Mn3Pd5CuPb in P4/mmm
functional: ML-r2SCAN meta-GGA
shear modulus: 50 GPa

As2MnSe4 in R-3m, No. 166
functional: ML-r²SCAN+rVV10
shear modulus: 22.0 GPa